BiFeSe (space group P21/c), (10-1) surface by ML-RPBE => adsorption energy of N by RPBE 1.0 eV
V₃O₂Te₄ (space group C2/m), (100) slab by ML-RPBE => adsorption energy of H by RPBE 0.3 eV
CrFeAs (space group F4̄3m), (331) slab by ML-RPBE => adsorption energy of O by RPBE -0.6 eV
NbRh₂ (space group Pnma), (010) slab by ML-RPBE => adsorption energy of C by RPBE 1.7 eV
SmCu₃Os₄O₁₂ (space group P6/mmm), (213̄1) slab by ML-RPBE => adsorption energy of H by RPBE -0.8 eV
TlScO₃ (space group R3c), (022̄1) slab by ML-RPBE => adsorption energy of CH3 by RPBE 0.2 eV
Sc₆C₂O₂N (space group P3̄m1), (112̄0) slab by ML-RPBE => adsorption energy of H by RPBE -1.0 eV
WBiSb (space group P6̄m2), (202̄1) slab by ML-r2SCAN => adsorption energy of S by r2SCAN -1.4 eV
Sn₄SeAs₂ (space group R3̄m), (011̄5) slab by ML-RPBE => adsorption energy of N by RPBE 1.4 eV
Fr₂HgTe₂ (space group C2/m), (010) slab by an ML model of the study of adsorption in HSE06 (starting from r²SCAN+rVV10's structures) => adsorption energy of CO by HSE06 -0.1 eV
LaAuIn (space group P-62m), (0001) surface by an ML model of the study of adsorption in HSE06 (starting from r²SCAN's structures) => adsorption energy of S by HSE06 -2.9 eV
Sc₆Pt₂Ga (space group Immm), (132) slab by ML-RPBE => adsorption energy of O by RPBE -3.5 eV